ML-r²SCAN+rVV10 with HSE06 band edges predicts that LaGaO3(100)/ZnTe(110) has a valence-band edge of the film above that of the substrate of -3.05 eV. ML-r²SCAN with HSE06 band edges gives a Pt2Si/SiGe(110) Schottky junction (remark: this method failed a lab check) an n-SBH of 0.82 eV. ML-DFT (r2SCAN) predicts that ScH2 on CdTe(110) has an interface energy per unit area of 0.27 J m-2. ML-DFT (r2SCAN) predicts that rhombohedral N3 Zn5 (R-3m, #166) has a rigidity modulus of 38.9 GPa. ML-hybrid DFT (HSE06) predicts that Sc on Zn's site in AgZnPO4 (P21/c) (remark: further charges may be stable) has a donor level (+1/0) above Ev of 3.29 eV. ML-DFT (r2SCAN) predicts that largely disordered Ni3Zr in contact with a-Al2O3, interfacial oxygen 7 nm⁻² (remark: a learned potential made the glass; this method failed a lab check) has a metal gate effective work function of 4.35 eV. ML-r²SCAN+rVV10 with HSE06 band edges predicts that YNiBi(110)/Rb2S3(010) has a valence-band edge of the film above that of the substrate of 1.99 eV. ML-r²SCAN, quasi-harmonic to first order gives tetragonal Ca2 Ga4 In1 Pt3 (P-4m2, #115) an average linear CTE at room temperature (r2SCAN) of 13.6 ppm/°C. an ML model of a dielectric-dependent hybrid+SOC gives the Sr0.5Ca0.5HfO3–Ba0.5Sr0.5TiO3 heterointerface, coherently strained to (001)-oriented Ca0.5Pb0.5ZrO3 (remark: this method failed a lab check) a conduction-band edge of the second layer above that of the first layer of -2.42 eV. ML-DFT (r2SCAN) predicts that hexagonal Ba4 O9 Sb2 (P6_3/m, #176) (remark: without LO-TO splitting) has a highest Γ-point phonon frequency of 725 cm-1. ML-G0W0 with spin-orbit coupling predicts that rhombohedral Ge5 Tl6 (R-3c, #167) has an estimated Eg of 0.30 eV. ML-r²SCAN+rVV10 predicts that a BeO(10-10)/TiSi(110) stack (remark: this method failed a lab check) has an interface separation energy of 1.08 J m-2.